CaTe2O5 (P21/c), N incorporated on the O sublattice
functional: ML-DFT-HSE06
remark: further charges may be stable
(+/0) donor level above the valence band: 1.39 eV